These calculated values have been blurred a little, so none is exact.

If approximate DFT-HSE06 is used for a vacancy of O next to interstitial H in Si2N2O (Cmc21), the resulting E_bind for V_O⁻ + H_i⁻ -> (V_O-H_i)²⁻ (positive = bound) is about 0.78 eV.
According to approximate DFT-r2SCAN, the E_bind for S_C²⁺ + vanadium_Si⁺ -> (S_C-vanadium_Si)³⁺ (positive = bound) for a defect pair of S at the C position and vanadium at the Si position in 4H-SiC equals -0.2 eV.
Note that the approximate DFT-r2SCAN E_bind for C_Si⁰ + F_i⁺ -> (C_Si-F_i)⁺ (positive = bound) for C on Si's site next to interstitial F in diamond cubic Si (Fd-3m) is about 0.30 eV.
Approximate DFT-HSE06 puts the E_bind for Fermi level at the conduction band minimum (positive = bound) for As on N's site next to Si on Ga's site in wurtzite GaN (P63mc) at -0.15 eV.
For the E_bind for S_N⁺ + Sc_Al⁰ -> (S_N-Sc_Al)⁺ (positive = bound) of S_N–Sc_Al in AlN, approximate DFT-r2SCAN yields about 0.2 eV.
Method: approximate PBE0; property: E_bind for Na_Ca⁰ + O_F⁺ -> (Na_Ca-O_F)⁺ (positive = bound); structure: Na_Ca–O_F in fluorite CaF2 (remark: the host may rearrange around Na_Ca–O_F(+1); the host may rearrange around O_F(+1)); value: 1.76 eV.
